# Estimates from a network trained on simulations for real and hypothetical materials (not simulated directly)

Within ML-r2SCAN+U, triclinic Li5Mn10SeO24 [P1, #1] is found to have a CBM effective mass of 4.2 m_0.